Rough figures, taken from calculations and perturbed at random

approximate HSE06 predicts that C on O's site next to Hf on Si's site in alpha-quartz SiO2 in P3221 (remark: C_O–Hf_Si(+3) has rearranged away from the named sites; C_O–Hf_Si(+3) may not be converged; the host may rearrange around C_O–Hf_Si(+3)) has a fixed-charge binding energy for C_O(+2) + Hf_Si(0) + h⁺ → C_O–Hf_Si(+3) of 1.79 eV.
approximate HSE06 predicts that a single H interstitial with a single Ge atom replacing La as its nearest neighbour in hexagonal La2O3 has a fixed-charge binding energy for Ge_La(+1) + H_i(+1) → Ge_La–H_i(+2) of 0.54 eV.
approximate HSE06 predicts that substitutional Al on the Ti site in the first coordination shell of Nb substituting for Ti in rutile TiO2 (remark: sensitive to the host's soft mode) has a pair binding energy (Al_Ti(-1) + Nb_Ti(0) → Al_Ti–Nb_Ti(-1)) of -0.05 eV.
approximate HSE06 gives a complex of substitutional yttrium on the calcium sublattice and an extra, interstitial hydrogen atom in CaF2 in Fm-3m (remark: the host may rearrange around Y_Ca–H_i(-1); the host may rearrange around Y_Ca–H_i(-2)) a transition level above valence band (-1/-2) of 9.38 eV.
approximate HSE06 predicts that Al replacing a Sn atom next to an O vacancy in rutile SnO2 has a charge-conserving binding energy for Al_Sn(0) + v_O(+2) → Al_Sn–v_O(+2) of 0.7 eV.
approximate HSE06 predicts that the 0 state of Mn interstitial in Al2O3 in C2/m (θ-phase, unpaired electrons: 3) has a migration energy (along [0 1 0]) of 0.33 eV.
approximate HSE06 gives a single Al atom replacing Si and Sc on the Si sublattice on neighbouring sites in 4H-SiC a ε(0/-1) above the valence band maximum of -0.27 eV.
approximate r2SCAN predicts that molybdenum hopping via vacancies in Ni in Fm-3m (fcc, on Ni's site, paired with a vacancy of Ni) has an energy barrier for diffusion (excluding formation) (in all three dimensions) of 0.95 eV.
approximate HSE06 gives the B-on-Si substitution in the first coordination shell of one N atom in place of a host O atom in hafnon, HfSiO4 (remark: B_Si–N_O(+1) has rearranged away from the named sites) a complex binding energy for total charge +1 of 3.22 eV.
approximate HSE06 predicts that Ti substituting for Ga and the Hf_Ga substitutional defect side by side in β-Ga2O3 has a thermodynamic charge transition level (+2/+1) from the valence band of 3.66 eV.
approximate HSE06 predicts that the nearest-neighbour configuration of an empty Mo lattice site and the Re-on-Mo substitution in bulk 2H-MoS2 (remark: Re_Mo–v_Mo(-3) may not be converged; at or just beyond a band edge in HSE06) has a transition level above valence band (-2/-3) of 1.4 eV.
approximate HSE06 predicts that C on the Si sublattice next to an empty Si lattice site in zinc-blende SiGe (an ordered alloy) (remark: C_Si–v_Si(-2) can rearrange into a lower defect; C_Si–v_Si(-3) can rearrange into a lower defect; C_Si–v_Si can rearrange into a lower defect; at or just beyond a band edge in HSE06) has a -2/-3 level relative to the VBM of 1.19 eV.
approximate HSE06 gives lithium on the beryllium site next to an extra, interstitial hydrogen atom in bromellite (BeO) a stabilization energy of the pair in Li_Be(-1) + H_i(+1) → Li_Be–H_i(0) of 1.01 eV.
approximate HSE06 gives Mg on Hf's site next to a vacancy of O in HfZrO4 in Pc (an ordered alloy) an association energy for Mg_Hf(-2) + v_O(+2) → Mg_Hf–v_O(0) of 1.57 eV.
approximate HSE06 gives F on O's site next to N on O's site in monoclinic HfO2 in P21/c a (0/-1) level measured from the valence band maximum of 5.63 eV.
approximate r2SCAN gives In migration by the vacancy mechanism in GaSb in F-43m (zinc-blende, on Ga's site, paired with a vacancy of Ga, charge -3) a kinetic barrier to long-range diffusion (in all three dimensions) of 1.52 eV.